Al5Rh12Si2Zn5 (space group P4mm, tetragonal) was studied in ML-r2SCAN, where its speed of longitudinal sound waves equals 6.13 km/s.
Within ML-r2SCAN, Sr9Co2N8 (space group C2/m) is found to have a speed of longitudinal sound waves of 4.68 km/s.
Ag2Au2Nb7Pd4V7 (space group P-3m1, trigonal) was studied in ML-r2SCAN, where its speed of longitudinal sound waves equals 5.06 km/s.
CaCu3P2 (space group C2/m, monoclinic) was studied in ML-r2SCAN, where its speed of longitudinal sound waves equals 5.60 km/s.
AgS (space group C2/c, monoclinic) was studied in ML-r2SCAN, where its speed of longitudinal sound waves equals 3.38 km/s.
IrNi2Rh (space group I-4m2, tetragonal) was studied in ML-r2SCAN, where its speed of longitudinal sound waves equals 5.67 km/s.
Within ML-r2SCAN, Al2Ga4In5 (space group C2/m, monoclinic) is found to have a speed of longitudinal sound waves of 3.19 km/s.
AlFeIrTi (space group F-43m, cubic) was studied in ML-r2SCAN, where its speed of longitudinal sound waves equals 6.52 km/s.